Estimates, from a fitted model

Columns: ML-estimated bandgap [eV]; ML-estimated highest optical mode frequency [meV]; ML-estimated high-frequency dielectric constant; ML-estimated Debye temperature [K]
Al4GeTe7: 1.62 47 7.8 190
CrNd1.3Gd0.7I2O11: 2.84 110 4.08 291
CdCsS3Y (Cmcm, no. 63): 3.25 40 4.66 209
BaSnN2: 1.74 85 5.9 308
RbSm0.68Tb0.32ZnTe3: 1.64 24 6.5 157
Cd3Ge2Rb2S8: 2.94 53 4.52 205
BeSnSb2: 0.52 62 13.8 275
MgP2Sn: 1.92 46 7.9 346
BiPTe3: 0.36 41 24.7 157
NRhSb: 0.89 77 21.2 414
Ba0.11Sr1.89ZnWO6: 3.65 100 4.24 365
Ag6Si9H2S22: 3.10 130 5.1 234
ZrTiBr4O14: 3.76 110 3.86 299
I3PrSc: 0.50 27 7.0 156
BaCs2Se11Ta2: 1.59 37 6.0 143
Gd0.01Eu0.99VO4: 3.28 110 4.01 387
FeNa2Se6Si2: 1.79 60 5.1 196
Bi0.68Sb1.32Te2.73S0.27: 0.25 22 38.0 168
AlP0.1As0.9: 2.15 51 8.0 400
Cs2Ti0.7Sn0.3Br6: 1.79 32 3.46 118
LaO3Sm: 5.15 71 4.31 388
Cs2SnI5.87Br0.13: 1.30 21 4.54 99.2
InSe3Yb: 1.33 26 7.6 181
HoO8RbS2: 7.49 150 2.64 325
Bi1.4SSb0.6Te2: 0.29 25 25.8 175
KLi2P (Fm-3m): 1.96 49 5.3 394
BaCs2Ge2S6 (Cc, no. 9): 3.23 56 4.06 176
AgBaPrSe3: 2.08 22 6.6 209
Ag5GaSc2Se7: 1.19 35 8.5 191
Si11.5Ir0.5As2Se2F21: 3.09 110 2.82 231
Ba2FeO3: 1.51 69 4.60 307
Cu0.9Ni0.1WO4: 2.39 120 4.97 377